Machine-learning estimates, not calculations

Q: What does estimated DFT-HSE06 give for the complex formed by magnesium substituting for silicon and yttrium substituting for silicon in β-Si$_{3}$N$_{4}$?
A: The E$_{b}$ (Mg$_{\mathrm{Si}}$[0] + Y$_{\mathrm{Si}}$[0] ⇌ (Mg$_{\mathrm{Si}}$–Y$_{\mathrm{Si}}$)[0], isolated defects minus complex) is 1.19 eV.

Task: estimate the surrogate DFT-HSE06 result for the complex formed by boron substituting for calcium and zirconium substituting for calcium in fluorite CaF$_{2}$ (remark: shallow levels aren't counted).
Answer: ε(2-/-) − E$_{v}$ 8.99 eV

Q: What does ML-predicted DFT-HSE06 give for the complex formed by cadmium substituting for tin and potassium substituting for tin in romarchite (SnO)?
A: The E$_{b}$ (neutral pair from neutral constituents, isolated defects minus complex) is 0.32 eV.

Q: What does ML-estimated DFT-HSE06 give for the complex formed by chlorine substituting for oxygen and a cobalt interstitial defect in alpha-Al$_{2}$O$_{3}$ in R$\bar{3}$c?
A: The E$_{b}$ (Cl$_{\mathrm{O}}$[+] + Co$_{\mathrm{i}}$[+] ⇌ (Cl$_{\mathrm{O}}$–Co$_{\mathrm{i}}$)[2+], isolated defects minus complex) is -0.24 eV.

Task: estimate the ML-estimated DFT-HSE06 result for As on C's site next to interstitial Fe in C in Fd-3m.
Answer: E$_{b}$ (As$_{\mathrm{C}}$[+] + Fe$_{\mathrm{i}}$[+] ⇌ (As$_{\mathrm{C}}$–Fe$_{\mathrm{i}}$)[2+], isolated defects minus complex) -1.1 eV

Task: estimate the surrogate DFT-HSE06 result for C on N's site next to interstitial Cr in h-BN in P63/mmc.
Answer: E$_{b}$ (C$_{\mathrm{N}}$[0] + Cr$_{\mathrm{i}}$[+] ⇌ (C$_{\mathrm{N}}$–Cr$_{\mathrm{i}}$)[+], isolated defects minus complex) 2.99 eV

Task: estimate the surrogate DFT-HSE06 result for vacancy-mediated tellurium diffusion on the nitrogen sublattice in wurtzite GaN in P6$_{3}$mc (doubly positive).
Answer: migration barrier 4.41 eV

Q: What does ML-estimated DFT-HSE06 give for As on O's site next to Nb on Hf's site in monoclinic HfO2 in P21/c?
A: The E$_{b}$ (As$_{\mathrm{O}}$[-] + Nb$_{\mathrm{Hf}}$[0] ⇌ (As$_{\mathrm{O}}$–Nb$_{\mathrm{Hf}}$)[-], isolated defects minus complex) is 0.54 eV.

Q: What does ML-predicted DFT-HSE06 give for Mg on Zr's site next to Na on Zr's site in monoclinic ZrO2 in P21/c?
A: The E$_{b}$ (Mg$_{\mathrm{Zr}}$[2-] + Na$_{\mathrm{Zr}}$[3-] ⇌ (Mg$_{\mathrm{Zr}}$–Na$_{\mathrm{Zr}}$)[5-], isolated defects minus complex) is -0.91 eV.

Q: What does ML-estimated DFT-HSE06 give for the complex formed by lanthanum substituting for boron and a vacant boron site in cubic BAs?
A: The E$_{b}$ (Fermi energy at mid-gap, isolated defects minus complex) is 1.29 eV.

Task: estimate the ML-predicted DFT-HSE06 result for the complex formed by hafnium substituting for aluminum and a chlorine interstitial defect in w-AlN (remark: shallow levels aren't counted).
Answer: ε(0/+) − E$_{v}$ 2.59 eV

Task: estimate the ML-predicted DFT-r2SCAN result for Cu migration by the interstitial mechanism in SiC in P63mc (4H, charge 0).
Answer: migration barrier 0.97 eV

Q: What does ML-predicted DFT-r2SCAN give for niobium hopping between interstitial positions in zinc blende CdTe in F$\bar{4}$3m (triply positive)?
A: The migration barrier is 1.24 eV.

Task: estimate the ML-predicted DFT-HSE06 result for the complex formed by molybdenum substituting for gallium and a manganese interstitial defect in beta-Ga$_{2}$O$_{3}$ (remark: shallow levels aren't counted).
Answer: ε(2+/3+) − E$_{v}$ 1.99 eV

Task: estimate the ML-predicted DFT-HSE06 result for the complex formed by carbon substituting for oxygen and sulfur substituting for oxygen in A-type La$_{2}$O$_{3}$ (remark: shallow levels aren't counted).
Answer: E$_{c}$ − ε(6+/8+) 4.25 eV

Q: What does estimated DFT-r2SCAN give for Hf migration by the vacancy mechanism in BeO in P63mc (wurtzite, on Be's site, paired with a vacancy of Be, charge 0)?
A: The migration barrier is 2.4 eV.